Surrogate-model predictions

At the ML-estimated r²SCAN+rVV10 level, a cubic indium monotelluride (100)/hexagonal molybdenum phosphide (0001) stack shows a work of separation W$_{sep}$ of 2.86 J m⁻². At the ML-estimated r²SCAN+rVV10 level, a cubic iron (110)/tetragonal Ba$_{2}$OTe (001) stack (remark: this method failed a lab check: work of separation) shows a work of separation W$_{sep}$ of 0.76 J m⁻². At the ML-estimated r²SCAN+rVV10 level, a tetragonal copper indium diselenide (101)/cubic iridium triarsenide (110) stack shows a work of separation W$_{sep}$ of 1 J m⁻². At the ML-estimated r²SCAN+rVV10 level, an orthorhombic dinickel silicide (101)/cubic scandium trialuminide (110) stack shows a work of separation W$_{sep}$ of 3.44 J m⁻².